compound; space group; system; method; remark; result
Hg2SrMoO6; Fm-3m; -; ML-G0W0 with spin-orbit coupling; -; estimated band gap 2.4 eV
melt-quenched amorphous Si0.62Bi0.22Al0.16O1.001N0.539; -; -; ML-r²SCAN; a learned potential made the glass; static dielectric constant 10
RuO2 on Si(111); -; -; ML-r²SCAN; -; interface energy -5.3 J/m²
AgCu2PS4; Pmn21; Ba on Ag's site; ML-HSE; further charges may be stable; transition level above valence band (0/-1) 2.0 eV
Mg3O8V2; C2; -; ML-HSEsol; -; estimated band gap 4.8 eV
PdS6SrTe; P-31c; -; ML-r²SCAN; -; mean electron effective mass 1.6 m_e
amorphous Ge37Sb24Se39; -; -; ML-r2SCAN+D3; a learned potential made the glass; estimated gap without tail states 1.2 eV
melt-quenched amorphous Si0.55Sc0.34Al0.11O1.521N0.169; -; -; ML-HSE; a learned potential made the glass; estimated gap with tail states 4.8 eV